None of the values below was calculated or measured; each is a machine-learned estimate of what the named method would yield. Some random noise has been added.

ML-predicted HSE06 pair binding energy for neutral defects (isolated defects minus complex) for the H-P pair (H_i–P_O) in monoclinic Ga2O3: about 1.5 eV.
Turning to the H_O–Hf_Sn complex in rutile SnO₂ (P4₂/mnm, #136), the ML-predicted HSE06 complex binding energy (energy released on pairing) for neutral defects amounts to about -0.2 eV.
The ML-predicted HSE06 number for the pair binding energy for neutral pair from neutral constituents (positive if bound) of interstitial Co next to interstitial Ta in zinc-blende ZnSe (F-43m) is 2.2 eV.
As for Au on In's site next to Sb on As's site in CuAu-I ordered InGaAs2 (P-4m2, an ordered alloy), the binding energy (positive if they attract) (between neutral defects) with ML-predicted HSE06 comes out at about 0.4 eV.
For a single Mo vacancy paired with the Se_S substitutional defect at nearest-neighbour distance in monolayer MoS2, the ML-predicted HSE06 pair binding energy (energy of the isolated neutral defects minus that of the neutral pair) is about 0.3 eV.
The ML-predicted HSE06 number for the binding energy (positive if they attract) (between neutral defects) of the Nb_i-S_i complex in rhombohedral perovskite LaAlO3 is 5.25 eV.
The ML-predicted HSE06 data give the neutral binding energy (referenced to the two isolated neutral defects, positive if pairing is favoured) for the Bi_Te substitutional defect directly beside an adsorbed sodium atom in monolayer MoTe2 as 1.44 eV.
For C on O's site next to interstitial Zn in ceria (CeO2) (Fm-3m), ML-predicted HSE06 gives the binding energy (positive if they attract) (between neutral defects) as 2.17 eV.
